Learned estimates of DFT results for materials that may not exist (not calculations)

## Ca₄Ga(CN₂)N₃(001) slab in No. 14, from the bulk band edges
ML-DFT-r2SCAN results
E_vac − E_CBM: 0.2 eV